Surrogate-model predictions

compound & functional & remark & work of separation [J/m²] \\
\hline
Pcca BiGaO3(001) on Fdd2 TiP2S6(100) & ML-estimated r²SCAN+rVV10 & - & 0.34 \\
I4/mmm TiGa3(001) on Fm-3m Ni(100) & ML-estimated r²SCAN+rVV10 & - & 4.22 \\
monoclinic Hf$_{2}$Te(100) covered by α2-Ti$_{3}$Al(0001) & ML-estimated r²SCAN+rVV10 & - & 2.65 \\
Td-WTe$_{2}$(001) covered by hexagonal Pd$_{2}$Si(10$\bar{1}$0) & ML-estimated r²SCAN+rVV10 & - & 1.26 \\
I4/mmm In(101) on P-3m1 Ba5Nb4O15(0001) & ML-estimated r²SCAN+rVV10 & this method failed a lab check: work of separation & 0.48 \\
SrF$_{2}$(111) (fluorite structure)/Rh(001) interface & ML-estimated r²SCAN+rVV10 & this method failed a lab check: a work of adhesion's change between two substrates & 0.68 \\
AlF$_{3}$(01$\bar{1}$2) (rhombohedral trifluoride structure)/Sb(0001) interface & ML-estimated r²SCAN+rVV10 & this method failed a lab check: a work of adhesion's change between two substrates & 0.23 \\
P63/mmc Cd(0001) on R-3m Bi3Se4(0001) & ML-estimated r²SCAN+rVV10 & - & 0.4 \\
Pm-3m NiAl(111) on C2 Ni5Ge3(100) & ML-estimated r²SCAN+rVV10 & - & 3.66 \\
tetragonal MgH$_{2}$(100) covered by α-V$_{2}$C(010) & ML-estimated r²SCAN+rVV10 & this method failed a lab check: work of separation & 2.39 \\
hexagonal ZrNi$_{3}$(10$\bar{1}$0) covered by D0a TaNi$_{3}$(100) & ML-estimated r²SCAN+rVV10 & - & 4.88 \\
cubic Cu$_{3}$TaSe$_{4}$(110) covered by tetragonal Ga$_{2}$AsP(100) [zincblende (110)] & ML-estimated r²SCAN+rVV10 & - & 0.87 \\